Machine-learning estimates, not calculations

| Compound | Method | Remark | Work of separation W_sep [J/m²] |
|---|---|---|---|
| V2C (010) deposited on Pt (111) | surrogate r2SCAN+rVV10 | - | 5.19 |
| ferroelectric orthorhombic HfO2 (100) deposited on Ba4As2O (001) | surrogate r2SCAN+rVV10 | - | 1.13 |
| P6/mmm ThNi2(0001) on F-43m GaN(111)A | surrogate r2SCAN+rVV10 | this method failed a lab check: work of separation | 4.2 |
| PtSe2 (0001) deposited on TeO2 (110) | surrogate r2SCAN+rVV10 | this method failed a lab check: work of separation | 0.24 |
| LaRh2 (111) deposited on hexagonal MoS2 (0001) | surrogate r2SCAN+rVV10 | this method failed a lab check: work of separation | 1.51 |
| W5Si3 (101) (W5Si3 type)/Ga (010) interface | surrogate r2SCAN+rVV10 | this method has passed no lab check, and failed one on pairs that react | 2.97 |
| Pm-3m YZn(100) on Fd-3m Si(100) | surrogate r2SCAN+rVV10 | this method failed a lab check: work of separation | 2.83 |
| RuGe (100) deposited on TiO2 (100) (P4_2/mnm) | surrogate r2SCAN+rVV10 | - | 0.71 |
| NbB (010) deposited on ScVO4 (101) | surrogate r2SCAN+rVV10 | this method failed a lab check: work of separation | 2.34 |
| Nb5N6 (0001) deposited on ThTe (111) | surrogate r2SCAN+rVV10 | - | 3.65 |
| ScSi (010) deposited on LaRu2 (100) | surrogate r2SCAN+rVV10 | - | 2.85 |
| MgH2 (101) deposited on Si3Ge (210) [diamond structure (310)] | surrogate r2SCAN+rVV10 | - | 1.22 |